ML-r2SCAN gives crystalline NiMo deposited on HfO2 (remark: a learned potential made the glass; this method failed a lab check) a Φm,eff of 4.2 eV.
ML-r2SCAN gives PbPt3 deposited on HfO2 (remark: a learned potential made the glass; this method failed a lab check) a Φm,eff of 4.7 eV.
ML-r2SCAN gives crystalline WZrN2 deposited on Al2O3, with 2 interfacial O atoms per nm² (remark: a learned potential made the glass; this method failed a lab check) a Φm,eff of 4.6 eV.
ML-r2SCAN gives Au3Be deposited on ZrO2 (remark: a learned potential made the glass; this method failed a lab check) a Φm,eff of 4.2 eV.
ML-r2SCAN predicts that Cu3Fe deposited on ZrO2 (remark: a learned potential made the glass; this method failed a lab check) has a Φm,eff of 4.1 eV.
ML-r2SCAN predicts that OsGa deposited on HfO2 (remark: a learned potential made the glass; this method failed a lab check) has a Φm,eff of 4.0 eV.
ML-r2SCAN gives largely disordered BeIr on amorphous ZrO2 with 7 O/nm² between them (remark: a learned potential made the glass; this method failed a lab check) a Φm,eff of 4.6 eV.
ML-r2SCAN gives PbNi deposited on ZrO2 (remark: a learned potential made the glass; this method failed a lab check) a Φm,eff of 4.2 eV.
ML-r2SCAN predicts that La deposited on HfSiO4, with 2 interfacial O atoms per nm² (remark: a learned potential made the glass; this method failed a lab check) has a Φm,eff of 3.7 eV.
ML-r2SCAN predicts that V3Ti on amorphous HfSiO4 (remark: a learned potential made the glass; this method failed a lab check) has a Φm,eff of 4.0 eV.
ML-r2SCAN gives CdCo on amorphous Al2O3 with 4.5 O/nm² between them (remark: a learned potential made the glass; this method failed a lab check) a Φm,eff of 4.8 eV.
ML-r2SCAN gives largely disordered Be deposited on ZrO2 (remark: a learned potential made the glass; this method failed a lab check) a Φm,eff of 3.8 eV.
ML-r2SCAN gives crystalline Tc deposited on Al2O3 (remark: a learned potential made the glass; this method failed a lab check) a Φm,eff of 4.5 eV.
ML-r2SCAN gives Co3Pt deposited on ZrO2 (remark: a learned potential made the glass; this method failed a lab check) a Φm,eff of 4.6 eV.
ML-r2SCAN predicts that crystalline Ni3Al on amorphous ZrO2 (remark: a learned potential made the glass; this method failed a lab check) has a Φm,eff of 4.2 eV.
ML-r2SCAN gives crystalline Ta3Mo on amorphous HfO2 with 4.5 O/nm² between them (remark: a learned potential made the glass; this method failed a lab check) a Φm,eff of 3.9 eV.
ML-r2SCAN gives Zn3Au deposited on HfSiO4 (remark: a learned potential made the glass; this method failed a lab check) a Φm,eff of 4.2 eV.
ML-r2SCAN predicts that AuLu on amorphous ZrO2 (remark: a learned potential made the glass; this method failed a lab check) has a Φm,eff of 3.6 eV.
ML-r2SCAN predicts that MoBe deposited on SiO2 (remark: a learned potential made the glass; this method failed a lab check) has a Φm,eff of 4.1 eV.
ML-r2SCAN predicts that In3Zr deposited on Al2O3 (remark: a learned potential made the glass; this method failed a lab check) has a Φm,eff of 4.0 eV.
ML-r2SCAN predicts that crystalline HfC on amorphous SiO2 (remark: a learned potential made the glass; this method failed a lab check) has a Φm,eff of 4.3 eV.
ML-r2SCAN predicts that crystalline W3IrC4 deposited on SiO2 (remark: a learned potential made the glass; this method failed a lab check) has a Φm,eff of 4.4 eV.
ML-r2SCAN gives crystalline Rh3Pt deposited on HfO2 (remark: a learned potential made the glass; this method failed a lab check) a Φm,eff of 5.0 eV.
ML-r2SCAN gives crystalline PtW deposited on HfSiO4 (remark: a learned potential made the glass; this method failed a lab check) a Φm,eff of 4.9 eV.